Machine-learning estimates, not calculations

Within estimated HSE06, one S atom in place of a host Ge atom immediately neighbouring the Au_Ge substitutional defect in germanium is found to have a binding energy for Au_Ge(-1) + S_Ge(+1) → Au_Ge–S_Ge(0) of 1.59 eV.
Within surrogate HSE06, Sn substituting for Ga next to an extra, interstitial Cr atom in wurtzite GaN (remark: shallow levels aren't counted) is found to have a ε(+4/+3) measured down from the conduction band edge of 3.13 eV.
Within surrogate HSE06, a Mg atom occupying a Si site beside a C_Si substitution in diamond cubic Si is found to have a binding energy (positive if they attract) (C_Si(0) + Mg_Si(0) → C_Si–Mg_Si(0)) of 1.08 eV.
Within ML-predicted HSE06, migration of interstitial bromine in YOF (R-3m) (rhombohedral, charge +1) is found to have a migration barrier of 1.26 eV.